Formula, Space group, Method, Remark, Result
monolayer germanium monosulfide on a cadmium(10-10) electrode, -, ML-r2SCAN+rVV10 with HSE06 band edges, this method failed a lab check, Schottky barrier height for electrons 0.8 eV
monoclinic ZrYAsS5, P21, ML-r2SCAN+rVV10, -, ΔH_f -1.5 eV atom⁻¹